Estimates, from a fitted model

# ML-estimated atomic volume [Å³]; ML-estimated elastic modulus [GPa]; ML-estimated highest Γ-point phonon frequency [cm-1]; ML-estimated linear thermal expansion coefficient [10⁻⁶/K]; ML-estimated total thermal conductivity [W/(m K)]
Cl<sub>7</sub>Mg<sub>2</sub>Rb<sub>3</sub> = 27 32 321 30 1.2
Cu<sub>3</sub>Fe<sub>2</sub>S<sub>18</sub>Te<sub>6</sub> [P2<sub>1</sub>/c, #14] = 23 40 415 15 1.6
Br<sub>7</sub>GaTe = 35 15 276 30 0.58
Ba<sub>4</sub>Cl<sub>11</sub>LaRb<sub>2</sub>Te = 32 30 276 27 0.49
CsFeO<sub>2</sub> = 18.6 64 708 15 3.1
Dy6Ti6Zn2SiO25 = 11.8 210 853 8 1.8
CdH14C6Br3O = 11.9 14 3129 29 1.1
LiGaS2O6 = 12.6 59 1088 19 2.7